Neither calculated nor measured, every value below is a machine-learned model's estimate of what the named method would find. Some random noise has been added.

Here the segregation energy (minimum dopant energy over interface sites minus its energy within the semiconductor) for an extra scandium atom between lattice sites located at the SiGe(110)/zirconium digermanide boundary (remark: an idealized interface) is given by ML-estimated DFT (r2SCAN) as -2.4 eV.
For an interface between vanadium digermanide and silicon(110) containing interstitial iron (remark: an idealized interface), the interfacial segregation energy (energy at the preferred interface site, taking the semiconductor interior as zero) expected from ML-estimated DFT (r2SCAN) is -2.7 eV.
Method: ML-estimated DFT (r2SCAN); property: segregation energy (dopant energy at the best interface site minus that inside the semiconductor); structure: an extra tantalum atom between lattice sites placed at the Y3Si5-on-SiGe(110) interface (remark: an idealized interface); value: -2.4 eV.
In the ML-estimated DFT (r2SCAN) description of a single antimony atom replacing Ge at the boundary between germanium(001) and a film of scandium monogermanide (remark: an idealized interface), the interfacial segregation energy is -1.40 eV.
Estimated interfacial segregation energy for the zinc-on-Ge substitution at the interface that germanium(110) forms with dinickel silicide (Co2Si type) (remark: an idealized interface) (ML-estimated DFT (r2SCAN)): about -0.7 eV.
